Neural-network predictions for possibly hypothetical materials

ML-r²SCAN+rVV10 gives cubic CaO(100) grown on hexagonal Ru(10-11), lattice match 2 (remark: this method failed a lab check) a work of separation of 1.3 J/m².
ML-r²SCAN+rVV10 predicts that spinel MgSc2S4(100) grown on hexagonal perovskite Ba5Ta4O15(0001) (remark: this method failed a lab check) has a work of separation of 0.6 J/m².
ML-r²SCAN+rVV10 gives fluorite CaF2(111) grown on rhombohedral BaSnF6(11-20) (remark: this method failed a lab check) a work of separation of 0.6 J/m².
ML-r²SCAN+rVV10 predicts that L12 HfIr3(110) grown on hcp Lu(0001) (remark: this method failed a lab check) has a work of separation of 5.4 J/m².
ML-r²SCAN+rVV10 predicts that cubic KZnF3(110) grown on antiperovskite Sr3BiN(110) (remark: this method failed a lab check) has a work of separation of 0.9 J/m².
ML-r²SCAN+rVV10 gives orthorhombic LaFeO3(100) grown on cubic PbTe(110) (remark: this method failed a lab check) a work of separation of 0.6 J/m².
ML-r²SCAN+rVV10 gives F-43m CdS(100) on P-3m1 La2O2Se(01-11) (remark: this method failed a lab check) a work of separation of 0.7 J/m².
ML-r²SCAN+rVV10 predicts that fcc Ag(110) grown on tetragonal CuGaS2(103) (remark: this method failed a lab check) has a work of separation of 1.2 J/m².
ML-r²SCAN+rVV10 predicts that tetragonal ZnGa2S4(100) grown on fcc Au(111) (remark: this method failed a lab check) has a work of separation of 0.9 J/m².
ML-r²SCAN+rVV10 predicts that SnSe(010) (Cmcm) grown on hexagonal PtSn(10-11) (remark: this method failed a lab check) has a work of separation of 1.3 J/m².
ML-r²SCAN+rVV10 predicts that P63/mmc Mg(10-10) on I-43d Y2C3(100) (remark: this method failed a lab check) has a work of separation of 1.4 J/m².
ML-r²SCAN+rVV10 predicts that cubic PdCu3(100) grown on orthorhombic La3TaO7(001), lattice match 2 (remark: this method failed a lab check) has a work of separation of 1.3 J/m².
ML-r²SCAN+rVV10 predicts that orthorhombic ZnSiN2(120) grown on rhombohedral TlErS2(0001) (remark: this method failed a lab check) has a work of separation of 0.5 J/m².
ML-r²SCAN+rVV10 gives cubic Li2Se(111) grown on cubic Rb2TeCl6(111), lattice match 2 (remark: this method failed a lab check) a work of separation of 0.3 J/m².
ML-r²SCAN+rVV10 gives Im-3 IrAs3(110) on P63mc AlN(11-20) (remark: this method failed a lab check) a work of separation of 1.5 J/m².
ML-r²SCAN+rVV10 predicts that C2/m Nb2Se(100) on Cmc21 BaZnF4(010) (remark: this method failed a lab check) has a work of separation of 0.5 J/m².
ML-r²SCAN+rVV10 gives cubic Mg2Ge(111) grown on cubic InP(110) (remark: this method failed a lab check) a work of separation of 0.8 J/m².
ML-r²SCAN+rVV10 gives cubic ZnGa2O4(111) grown on palmierite-type Ba3V2O8(01-15), lattice match 3 (remark: this method failed a lab check) a work of separation of 1.8 J/m².
ML-r²SCAN+rVV10 gives Fm-3m InTe(111) on P42/mnm MgF2(100) (remark: this method failed a lab check) a work of separation of 0.2 J/m².
ML-r²SCAN+rVV10 predicts that bcc W(110) grown on cubic InSb(110) (remark: this method failed a lab check) has a work of separation of 2.3 J/m².
ML-r²SCAN+rVV10 predicts that hexagonal Ru(0001) grown on tetragonal SrWO4(101) (remark: this method failed a lab check) has a work of separation of 0.7 J/m².
ML-r²SCAN+rVV10 gives R-3m Ca2PI(0001) on I-42m Cu2HgGeS4(110) (remark: this method failed a lab check) a work of separation of 0.3 J/m².
ML-r²SCAN+rVV10 predicts that orthorhombic NiSi(001) grown on cubic InP(110) (remark: this method failed a lab check) has a work of separation of 1.5 J/m².
ML-r²SCAN+rVV10 predicts that Fddd RuGa2(010) on Pnnm InS(010) (remark: this method failed a lab check) has a work of separation of 1.7 J/m².